compound & method & free energy change per solute atom on segregation from the bulk to grain boundaries [eV] \\
\hline
Rh alloyed with Cd (T = 400 K) & ML-DFT (r2SCAN) & -0.6 \\
Ir alloyed with Be (T = 550 K) & ML-DFT (r2SCAN) & -0.7 \\
W alloyed with Re (T = 500 K) & ML-DFT (r2SCAN) & -0.6 \\
Mo alloyed with Sn (T = 650 K) & ML-DFT (r2SCAN) & -0.9 \\
Ge in Ni at 750 K & ML-DFT (r2SCAN) & -0.4 \\
Ag alloyed with Li (T = 800 K) & ML-DFT (r2SCAN) & -0.1 \\
W alloyed with Sb (T = 550 K) & ML-DFT (r2SCAN) & -1.8 \\
Ni alloyed with Nb (T = 700 K) & ML-DFT (r2SCAN) & -0.6 \\
P in Ru at 850 K & ML-DFT (r2SCAN) & -1.4 \\
Ti alloyed with Co (T = 750 K) & ML-DFT (r2SCAN) & -0.7 \\
Se in Mo at 550 K & ML-DFT (r2SCAN) & -1.5 \\
Mo alloyed with Os (T = 800 K) & ML-DFT (r2SCAN) & -0.9 \\
Br dissolved in Co (hcp) at 850 K & ML-DFT (r2SCAN) & -1.1 \\
Li in Ag at 850 K & ML-DFT (r2SCAN) & -0.1 \\
Ga in hcp Co at 850 K & ML-DFT (r2SCAN) & -0.2 \\
Au alloyed with Ta (T = 600 K) & ML-DFT (r2SCAN) & -0.2 \\
Al alloyed with Ba (T = 700 K) & ML-DFT (r2SCAN) & -2.2 \\
Al alloyed with Ta (T = 850 K) & ML-DFT (r2SCAN) & -0.3 \\
Nb dissolved in Co (hcp) at 600 K & ML-DFT (r2SCAN) & -0.5 \\
Ti alloyed with Mo (T = 600 K) & ML-DFT (r2SCAN) & -0.4 \\
Mo alloyed with N (T = 600 K) & ML-DFT (r2SCAN) & -2.1 \\
Ru alloyed with C (T = 550 K) & ML-DFT (r2SCAN) & -1.1 \\
Au in Pd at 450 K & ML-DFT (r2SCAN) & -0.2 \\
Pt alloyed with W (T = 700 K) & ML-DFT (r2SCAN) & 0.0 \\
Cu alloyed with Cr (T = 650 K) & ML-DFT (r2SCAN) & -0.3 \\
P in hcp Co at 650 K & ML-DFT (r2SCAN) & -0.8 \\
Al alloyed with Li (T = 500 K) & ML-DFT (r2SCAN) & -0.2 \\
Al alloyed with Mg (T = 550 K) & ML-DFT (r2SCAN) & -0.3 \\
Ag alloyed with Se (T = 900 K) & ML-DFT (r2SCAN) & -0.3 \\
Pd alloyed with Au (T = 600 K) & ML-DFT (r2SCAN) & -0.2 \\
Zn in hcp Co at 800 K & ML-DFT (r2SCAN) & -0.1 \\
Mo alloyed with Pd (T = 750 K) & ML-DFT (r2SCAN) & -1.1 \\